Estimated by a model fitted to DFT

Formula; Symmetry; Case; Functional; Remark; Result
hexagonal BeO (beryllium oxide); P63mc, #186; migration of the Ta interstitial, wurtzite, charge state +5; ML-hybrid DFT (HSE06); -; migration barrier 2.77 eV
Y3Al5O12; Ia-3d; Sb migration by the interstitial mechanism, garnet, charge +5; estimated DFT (r2SCAN); -; migration barrier 1.9 eV
monoclinic HfZrO4 (hafnium zirconium oxide); Pc, #7; pair made of Te replacing O and Si replacing Hf (TeO–SiHf), chemically ordered alloy; estimated hybrid DFT (HSE06); -; E_bind (> 0 is attractive) for (Si_Hf-Te_O)•• from Si_Hf× + Te_O•• 2.23 eV
rhombohedral AlLaO3; -; pair made of As replacing La and Ag replacing La (AsLa–AgLa); surrogate hybrid DFT (HSE06); -; E_bind (> 0 is attractive) for neutral defects 3.86 eV
diamond cubic Si; Fd-3m; Bi on Si's site next to Cl on Si's site; estimated hybrid DFT (HSE06); -; E_bind (> 0 is attractive) for (Bi_Si-Cl_Si)• from Bi_Si• + Cl_Si× 1.24 eV
wurtzite ZnO; P63mc; Si on O's site next to interstitial Ni; ML-hybrid DFT (HSE06); shallow levels aren't counted; trap level Et − Ev (0/+) 2.19 eV
bixbyite In2O3; -; pair made of Sb replacing In and C replacing O (SbIn–CO); surrogate hybrid DFT (HSE06); shallow levels aren't counted; trap level Et − Ev (2+/4+) 1.93 eV
4H-SiC; -; pair made of Na replacing C and Bi replacing C (NaC–BiC); ML-predicted hybrid DFT (HSE06); -; E_bind (> 0 is attractive) for (Bi_C-Na_C)•••• from Bi_C• + Na_C••• 0.11 eV
wurtzite AlN; P63mc, #186; pair made of a Be interstitial and a vacant N site (Be_i–Va_N); ML-estimated hybrid DFT (HSE06); -; E_bind (> 0 is attractive) for (Va_N-Be_i)′ from Va_N′ + Be_i× 2.19 eV
monoclinic HfO2; P21/c, #14; pair made of N replacing O and As replacing Hf (NO–AsHf); ML-predicted hybrid DFT (HSE06); -; E_bind (> 0 is attractive) for (As_Hf-N_O)′′ from As_Hf′ + N_O′ 0.07 eV
h-BN; P63/mmc, #194; pair made of a vanadium interstitial and antisite N on the B sublattice; surrogate hybrid DFT (HSE06); shallow levels aren't counted; trap level Et − Ev (-/0) 4.76 eV
ZrO2; P21/c; Zn migration by the interstitial mechanism, monoclinic, charge 0; surrogate DFT (r2SCAN); -; migration barrier 2.2 eV
cubic MgO (magnesium oxide); Fm-3m, #225; pair made of a N interstitial and a K interstitial (N_i–K_i); estimated hybrid DFT (HSE06); -; E_bind (> 0 is attractive) for (K_i-N_i)•• from K_i• + N_i• -0.11 eV
cubic GaAs (gallium arsenide); F-43m, #216; Va_As-mediated C_As diffusion, zinc-blende, charge state -2; ML-predicted DFT (r2SCAN); -; migration barrier 2.58 eV
trigonal La2O3 (lanthanum oxide); P-3m1, #164; migration of the Ag interstitial, hexagonal, charge state +2; ML-DFT (r2SCAN); -; migration barrier 1.12 eV
cubic Sc2O3 (scandium oxide); Ia-3, #206; Va_O-mediated F_O diffusion, bixbyite, charge state +3; ML-predicted DFT (r2SCAN); -; migration barrier 1.07 eV